Surrogate-model predictions

{"compound": "film of B₆P (0001) on 6H SiC (0001)B", "method": "surrogate r2SCAN+rVV10", "ideal work of separation [J/m2]": 5.26}